Surrogate-model predictions

Sb2Se3(100) (Pnma) on BaMoO4(001) (I41/a)
functional: ML-estimated r²SCAN+rVV10
work of separation: 0.26 J/m²